## Ba3ScSe8 (space group Pbcn), at 300 K
ML-DFT-r2SCAN results
phonon thermal conductivity of the isotopically pure crystal: 0.90 W/m-K

## film of Pt<sub>2</sub>Ga<sub>3</sub> on Cd<sub>2</sub>SeTe(001)
ML-DFT-r2SCAN results
areal energy density of the interface: 0.73 J/m^2

## monoclinic bismuth chromite
ML-DFT-HSE06 results
electronic dielectric constant: 6.09

## In7ScSb8 (space group F-43m), Sc vacancy, in the growth that favours it most
ML-r2SCAN+rVV10 with HSE06 band edges results
remark: further charges may be stable
defect formation energy at mid-gap: 1.75 eV

## BiGaPt<sub>2</sub>Ti<sub>2</sub> (space group No. 122)
ML-DFT-r2SCAN results
shear modulus: 53 GPa

## film of PtSn<sub>4</sub> on 3C-SiC(001)
ML-r2SCAN with HSE06 band edges results
remark: this method failed a lab check
electron Schottky barrier: 0.55 eV

## Ga<sub>5</sub>PtMn<sub>4</sub> (space group No. 123)
ML-DFT-r2SCAN results
plasma frequency: 3.95 eV

## cubic GaSb(110) on an orthorhombic Sn<sub>2</sub>S<sub>3</sub>(001) substrate
ML-r2SCAN+rVV10 results
remark: this method failed a lab check
work of separation: 0.26 J/m^2